Properties predicted by machine learning (not simulated directly).

Task: estimate the ML-r²SCAN+rVV10 result for Re₂NS₂Cl₁₁ in C2/c.
Answer: estimated bandgap energy 1.36 eV

Q: What does ML-r²SCAN give for an isolated Ru solute atom in body-centered cubic molybdenum?
A: The enthalpy of dissolution of the solute from its elemental form is 0.60 eV.

Q: What does ML-r²SCAN+rVV10 give for amorphous Si53Y29Ba18 oxynitride with 14% N (remark: a learned potential made the glass)?
A: The formation energy per atom (E_form) is -3.06 eV/atom.

Q: What does ML-r²SCAN+rVV10 give for a Mo(110)/MoSi₂(101) (molybdenum disilicide structure) stack (remark: this method failed a lab check)?
A: The ideal work of separation (W_sep) is 4.60 J/m^2.

Task: estimate the ML-r²SCAN+rVV10 result for amorphous Sb53Bi10S37 (remark: a learned potential made the glass).
Answer: formation energy per atom (E_form) -0.08 eV/atom

Q: What does ML-HSE06 give for the (010) surface of Ca3Si2B6O16 in P-1 (from the bulk band edges)?
A: The valence band maximum below the vacuum level is 7.80 eV.

Q: What does ML-r²SCAN+rVV10 give for single-layer PtS₂ supported on HfN(100)?
A: The rigid work of separation is 2.63 J/m^2.

Task: estimate the ML-r²SCAN+rVV10 result for (La₂O₃)₀.₆₃₉(MgO)₀.₃₆₁ glass (remark: a learned potential made the glass).
Answer: mass density ρ_m 5.81 g/cm^3

Task: estimate the ML-r²SCAN result for MgSnSe₃ in R3̄ (temperature: 300).
Answer: average LTC at 300 K excluding isotope scattering, from r2SCAN Boltzmann transport calculations 3.2 W m⁻¹ K⁻¹

Q: What does ML-r²SCAN give for Ba₁₅Bi₄Se₁₂S₂O₁₃ in I4cm?
A: The valence-band hole effective mass is 1.58 m₀.

Task: estimate the ML-GW (G0W0@r²SCAN) result for Ti2GeO5 in P-3.
Answer: estimated bandgap energy 2.70 eV

Task: estimate the ML-r²SCAN result for ErSi on H-terminated diamond(111).
Answer: interface energy 0.33 J/m^2

Q: What does ML-r²SCAN+rVV10 give for the (110) surface of AsPdTe in P2₁3?
A: The surface energy is 0.80 J/m^2.

Q: What does ML-r²SCAN give for a neutral vanadium-site vacancy (v_V) in V₃Te₂ in Aem2 (V-rich)?
A: The formation energy E_f is 1.08 eV.

Task: estimate the ML-r²SCAN result for InWO₄Cl in P1̄ (remark: without LO-TO splitting).
Answer: highest phonon wavenumber at q = 0 (without LO–TO splitting) 1017 1/cm

Q: What does ML-r²SCAN give for Sc₃AlSe₆ in Cmc2₁?
A: The average linear thermal expansion coefficient at 300 K is 12.1 ppm/°C.

Task: estimate the ML-HSE06 result for Y₃NiAlS₇ in P6₃.
Answer: high-frequency relative permittivity 6.20

Task: estimate the ML-r²SCAN+rVV10 result for a neutral Te vacancy in KRb3In4Te8 in I4/mcm (Te-rich).
Answer: formation energy E_f 1.98 eV

Q: What does ML-r²SCAN give for ZnGeF₄ in Pnma?
A: The electron band mass is 0.95 m₀.

Q: What does ML-r²SCAN give for B and Al on each other's sites in YbAlB4 in Cmmm (charge: 0)?
A: The antisite pair formation energy (nearby sites) is 4.55 eV.

Q: What does ML-r²SCAN give for Sr5Ag2N in Fmmm?
A: The shear modulus μ is 12.8 GPa.

Q: What does ML-r²SCAN give for CaTiGeO₅ in C2/c?
A: The average linear thermal expansion coefficient at 300 K is 8.3 ppm/°C.

Task: estimate the ML model of a dielectric-dependent hybrid with spin–orbit coupling result for BaTiO₃/LaScO₃ on a (001) Ba₀.₅Pb₀.₅SnO₃ substrate (remark: this method failed a lab check).
Answer: valence band step from LaScO₃ to BaTiO₃ 0.38 eV

Q: What does ML-r²SCAN with HSE06 band edges give for Cu at an interstitial site (Cuᵢ) in BaCd(InO₃)F in P6̄ (under the most favorable growth conditions for the defect) (remark: further charges may be stable)?
A: The defect formation energy E^f for a mid-gap Fermi level is 1.07 eV.